Machine-learning estimates, not calculations

Calculations on Ta<sub>2</sub>Se(001) [P4/nmm] grown on HfSe<sub>2</sub>(0001) [P-3m1] with surrogate r2SCAN+rVV10 (remark: this method failed a lab check: work of separation) yield a work of separation per unit area of 0.41 J/m^2.
With surrogate r2SCAN+rVV10, we obtain for ScPt(110) [Pm-3m] grown on AlP(110) [F-43m] (remark: this method failed a lab check: work of separation) a work of separation per unit area of 1.75 J/m^2.
Calculations on Cu<sub>3</sub>Au(110) [Pm-3m] grown on ZrCoBi(110) [F-43m] with surrogate r2SCAN+rVV10 (remark: this method failed a lab check: work of separation) yield a work of separation per unit area of 2.29 J/m^2.
Calculations on LaBi(100) [Fm-3m] grown on ScSb(100) [Fm-3m] with surrogate r2SCAN+rVV10 yield a work of separation per unit area of 0.72 J/m^2.
Calculations on SrMg(110) [Pm-3m] grown on BaSiO<sub>3</sub>(001) [P2<sub>1</sub>2<sub>1</sub>2<sub>1</sub>] with surrogate r2SCAN+rVV10 (remark: this method failed a lab check: work of separation) yield a work of separation per unit area of 0.73 J/m^2.
With surrogate r2SCAN+rVV10, we obtain for Sc<sub>3</sub>InN(100) [Pm-3m] grown on PbSe(100) [Fm-3m] (remark: this method failed a lab check: work of separation) a work of separation per unit area of 2.03 J/m^2.
Calculations on CoSi<sub>2</sub>(110) [Fm-3m] grown on CuAlS<sub>2</sub>(103) [I-42d] with surrogate r2SCAN+rVV10 (remark: this method failed a lab check: work of separation) yield a work of separation per unit area of 1.6 J/m^2.
With surrogate r2SCAN+rVV10, we obtain for I4/mcm Zr2Si(001) on P-421m BaS3(001) (remark: this method failed a lab check: work of separation) a work of separation per unit area of 3.98 J/m^2.
With surrogate r2SCAN+rVV10, we obtain for Mo<sub>2</sub>N(001) [I4<sub>1</sub>/amd] grown on YSi(001) [Cmcm] a work of separation per unit area of 2.43 J/m^2.
Calculations on Nb(100) [Im-3m] grown on SrSn(001) [Cmcm] with surrogate r2SCAN+rVV10 yield a work of separation per unit area of 1.96 J/m^2.
Calculations on Pd(110) [Fm-3m] grown on Y<sub>3</sub>Ge<sub>5</sub>(011) [Fdd2] with surrogate r2SCAN+rVV10 yield a work of separation per unit area of 3.95 J/m^2.
Calculations on a film of CuAu(101) on YTaO<sub>4</sub>(−111) with surrogate r2SCAN+rVV10 (remark: this method failed a lab check: a work of adhesion's change between two substrates) yield an interface separation energy of 0.76 J/m^2.